Estimated by a model fitted to DFT

| compound | functional | remark | ideal work of separation [J/m^2] |
|---|---|---|---|
| Na<sub>3</sub>OCl(110) [Pm-3m] deposited on La<sub>2</sub>Hf<sub>2</sub>O<sub>7</sub>(110) [Fd-3m] | ML-r²SCAN+rVV10 | - | 0.91 |
| RuAl(100) [Pm-3m] deposited on SrZnO<sub>2</sub>(001) [Pnma] | ML-r²SCAN+rVV10 | this method failed a lab check: work of separation | 2.26 |
| InSb(110) [F-43m] deposited on SrSe(100) [Fm-3m] | ML-r²SCAN+rVV10 | - | 0.38 |
| CoPt(100) [P4/mmm] deposited on Yb(100) [Fm-3m] | ML-r²SCAN+rVV10 | - | 3.86 |